Calculated results with some random noise added

At the approximate HSE06 level, the nearest-neighbour configuration of a single Zr atom replacing Al and Ge on the Al sublattice in alpha-Al2O3 in R-3c shows a binding energy of the +2 complex of -0.3 eV.
According to approximate HSE06, the S_O-Sc_Hf pair in monoclinic HfO2 (remark: a level of S_O–Sc_Hf may be missing) has a binding energy of the complex formed via S_O(+4) + Sc_Hf(-1) → S_O–Sc_Hf(+3) of 1.33 eV.
According to approximate HSE06, Mn on the Ga sublattice with the Li_Ga substitutional defect as its nearest neighbour in wurtzite GaN has an equilibrium binding energy at the conduction band's bottom of -0.85 eV.
According to approximate HSE06, Mg on the Hf sublattice immediately neighbouring a vacancy on the O sublattice in HfZrO4 in Pc (an ordered alloy) (remark: the host may rearrange around Mg_Hf(0)) has a binding energy of the neutral pair of 7.07 eV.